Compound & Space group & Functional & Electron band mass [m₀] \\
\hline
Na2LiInSb2 & Ibam & ML-r2SCAN+rVV10 & 0.44 \\
trigonal As₃IrO₂₄U₈ & P321, No. 150 & ML-r2SCAN+U & 30 \\
trigonal Ca₃N₆O₉Si₁₀ & P3̄1c, No. 163 & ML-r2SCAN+U & 1.18 \\
CrTiTaO6 & Pc & ML-r2SCAN+U & 2.06 \\
monoclinic Hg₂K₃O₆Sc & C2/m, No. 12 & ML-r²SCAN & 2.59 \\
RbRuCl6 & R-3m & ML-r2SCAN+rVV10 & 4.6 \\
hexagonal As₃CsTh₂ & P6̄m2, No. 187 & ML-r2SCAN+rVV10 & 0.47 \\
triclinic Ca₂GaMnS₅ & P1, No. 1 & ML-r²SCAN & 1.66 \\
Ba3CdNb2O9 & P-3m1 & ML-r²SCAN & 1.33 \\
Ag2BaZrO4 & I-4 & ML-HSE06 with spin-orbit coupling where it matters & 0.50 \\
orthorhombic Co₂F₈NaY & Cmmm, No. 65 & ML-r2SCAN+U+rVV10 & 30 \\
orthorhombic Ga₄SrTe₇ & Pmn2₁, No. 31 & ML-r2SCAN+rVV10 & 0.48 \\
K2Sr8Te9 & P2/c & ML-r²SCAN & 0.42 \\
monoclinic Ca₅Mg₃O₁₃PoSe & Cm, No. 8 & ML-r²SCAN & 0.76 \\
orthorhombic Ge₂KN₃ & Cmc2₁, No. 36 & ML-r²SCAN & 0.267 \\
monoclinic As₄H₂MgO₁₂ & P2₁/c, No. 14 & ML-r²SCAN & 0.50 \\
monoclinic Hg₉O₃₀S₆SbSe₂ & P2₁, No. 4 & ML-r2SCAN+rVV10 & 2.72 \\
trigonal Ba₂NaO₁₆Sb₄ & P3̄1m, No. 162 & ML-r²SCAN & 9.5 \\
MgAl4Cd2O9 & F-43m & ML-r²SCAN & 0.37 \\
trigonal Ca₃Se₂Te & P3̄m1, No. 164 & ML-r2SCAN+rVV10 & 0.39 \\
triclinic Br₂H₁₂N₂O₄Sn₁₈ & P1̄, No. 2 & ML-r2SCAN+rVV10 & 0.54 \\
orthorhombic CeCl₄I & Fddd, No. 70 & ML-r2SCAN+rVV10 & 18.7 \\
rhombohedral Ca₂FP & R3̄m, No. 166 & ML-r²SCAN & 0.48 \\
monoclinic CdGeN₄SnZn & Pc, No. 7 & ML-r2SCAN+rVV10 & 0.140 \\
Mg2BeZnSe2S2 & Pm & ML-r²SCAN & 0.249 \\
monoclinic Ca₄O₉Ta₂ & Cc, No. 9 & ML-r2SCAN+U & 1.95 \\
rhombohedral Na₂O₈Sr₇ & R3̄m, No. 166 & ML-r2SCAN+rVV10 & 0.55 \\
monoclinic C₁₀H₆N₂S₃ & P2₁, No. 4 & ML-r2SCAN+rVV10 & 5.8 \\
orthorhombic Al₂F₄O₃Ti & Pna2₁, No. 33 & ML-r²SCAN & 9.3 \\
tetragonal Cd₃MgS₄ & I4̄2m, No. 121 & ML-r²SCAN & 0.206 \\
CaHf2Fe3HO9 & Cm & ML-r2SCAN+U & 15.3 \\
triclinic CsNb₂O₁₁Se₂Tl₃ & P1̄, No. 2 & ML-r²SCAN & 1.87 \\